Within ML-r2SCAN+rVV10 with HSE06 band edges, Fm-3m NaI(100) on R-3m RbHoSe2(10-14) (remark: 4f levels left out) is found to have a valence band offset of NaI with respect to RbHoSe<sub>2</sub> of -1.09 eV.
Pnma Ba3GeO(010) on Pbca HfO2(001) was studied in ML-r2SCAN+rVV10 with HSE06 band edges, where its valence band offset of Ba<sub>3</sub>GeO with respect to HfO<sub>2</sub> equals 5.09 eV.
Within ML-r2SCAN+rVV10 with HSE06 band edges, a film of lanthanum aluminate (01-12) [R-3c] on silicon nitride (10-10) [P6<sub>3</sub>/m] is found to have a valence band offset of LaAlO<sub>3</sub> with respect to Si<sub>3</sub>N<sub>4</sub> of -0.81 eV.
Within ML-r2SCAN+rVV10 with HSE06 band edges, a film of dicesium trisulfide (110) [Cmc2<sub>1</sub>] on magnesium antimonide (0001) [P-3m1], lattice match 2 is found to have a valence band offset of Cs<sub>2</sub>S<sub>3</sub> with respect to Mg<sub>3</sub>Sb<sub>2</sub> of -1.59 eV.